ML-r²SCAN+rVV10 predicts that the VMoS4 homobilayer (remark: this method failed a lab check) has an interfacial work of separation of 0.367 J/m².